Compound  Symmetry  Theory  Longitudinal sound velocity [km/s]
trigonal Zn4Ni8Ir3C9  P-3m1, No. 164  ML-r²SCAN  5.8
orthorhombic YRhIr  Imma, No. 74  ML-r²SCAN  4.9
orthorhombic MgSnAsP  I2_12_12_1, No. 24  ML-r²SCAN  4.9
tetragonal AgZn2GaSe4  I-42m, No. 121  ML-r²SCAN  4.1
hexagonal K6GeHf2  P-62m, No. 189  ML-r²SCAN  2.6
LaAu3Sn2  Immm  ML-r²SCAN  3.2
Y4CoAl  F-43m  ML-r²SCAN  4.5
rhombohedral La2AsTe  R-3m, No. 166  ML-r2SCAN+rVV10  4.3